Task: estimate the ML-r2SCAN result for Ca₃CrN₃(130) surface [Cmcm] (from the bulk band edges).
Answer: valence band maximum below the vacuum level 2.92 eV

Task: estimate the ML-HSE06 result for Al₂ZrO₅ [Pmmn].
Answer: estimated band gap E_g 5.26 eV

Task: estimate the ML-r2SCAN result for La₂ScBO₆ [P2₁/c] (remark: without LO-TO splitting).
Answer: highest Γ-point phonon frequency 911 cm⁻¹

Q: What does ML-r2SCAN+rVV10 give for Sb(0001) deposited on NiSi(210) (remark: this method failed a lab check)?
A: The interface separation energy is 1.09 J m-2.

Q: What does ML-r2SCAN+rVV10 give for Cu(111) [Fm-3m]/RhSi(100) [P2₁3] (remark: this method failed a lab check)?
A: The work of separation per unit area is 2.90 J m-2.

Q: What does ML-r2SCAN give for MnZn₂₁Ga₇Ni₂₈Au₃ [Pm]?
A: The estimated band gap E_g is 0.00 eV.

Q: What does ML-r2SCAN give for Cr in Cu at 650 K?
A: The grain boundary segregation free energy is -0.30 eV.

Q: What does ML-r2SCAN give for the (010) surface of FeCu6Zn5 [Cmmm]?
A: The electron work function is 4.63 eV.

Task: estimate the ML-HSE06 result for non-crystalline As–Sb–S (30 at.% As, 27 at.% Sb and 43 at.% S) (remark: a learned potential made the glass).
Answer: estimated band gap E_g excluding band-tail states 2.00 eV

Q: What does ML-RPBE give for Tm₂Zr₃Ga₂Si₃C₂(110) surface [Imm2]?
A: The RPBE-calculated nitrogen adsorption energy ΔE_N* is -1.07 eV.

Task: estimate the ML-r2SCAN+rVV10 result for BaLaBeO₃F [C2/m].
Answer: bulk modulus K 108 GPa

Q: What does ML-r2SCAN give for HfIr₁₂In₃B₂ [P-4m2]?
A: The plasma energy ħω_p is 3.39 eV.